Estimates, from a fitted model

For each compound: ML-estimated static dielectric constant ε(0); ML-estimated heat conductivity [W/(m K)]; ML-estimated enthalpy of formation ΔH_f [eV/atom]
AlGeHO5Zn: 7.7, 4.33, -2.24
Sr4ErB3Se10: 11.2, 0.77, -1.39
EuKO8S2 [C2/c]: 8.1, 3.22, -2.25
NiS3Zr: 19.2, 3.00, -1.24
CuMoO6Te: 14.5, 1.78, -1.44
Li6O15W4: 12.5, 2.82, -2.35
Sr2HoNb0.8Ta0.2Ce0.018O6.04: 28.2, 2.15, -3.43
I4MnO12: 12.1, 1.49, -0.51